# Properties predicted by machine learning for real and hypothetical materials

aluminum containing dissolved tellurium at 550 kelvin by ML-r2SCAN → grain boundary segregation free energy -1.09 eV
Fm-3m Th(111) on Pm-3n W(111) by ML-r2SCAN+rVV10 (remark: this method failed a lab check) → ideal work of separation 4.15 J/m²
VZr3Ba2F20 (space group #1) by ML-HSE06 → estimated VBM–CBM gap 3.79 eV
amorphous Al74Si17Y9 oxide by ML-r2SCAN+rVV10 (remark: a learned potential made the glass) → dens. 3.23 g/cm^3
ordered Cs0.5Na0.5NH2 (space group #154) by ML-r2SCAN → bulk modulus 17.4 GPa
Cr2GeN (space group #166) by ML-r2SCAN → bare plasma frequency ω_pl 2.88 eV
La (lanthanum) (space group #194), isolated Mo solute atom by ML-r2SCAN → heat of solution with respect to the pure elemental solute 1.47 eV
SrIn2O4 (100) [Pnma] covered by Sr3Sn2O7 (100) [Cmcm] by ML-r2SCAN+rVV10 with HSE06 band edges → valence band offset of the film with respect to the substrate 0.17 eV